Surrogate-model predictions

## 4H-SiC, Ag_Si substitutional defect paired with a single Be atom replacing C at nearest-neighbour distance
ML-predicted HSE06 results
remark: shallow levels aren't counted
ε(-3/-4) − E_V: 3.11 eV

## θ-Al2O3, nearest-neighbour configuration of a single Ga atom replacing Al and substitutional Mn on the Al site
estimated HSE06 results
remark: shallow levels aren't counted
transition level above valence band (+1/0): 1.81 eV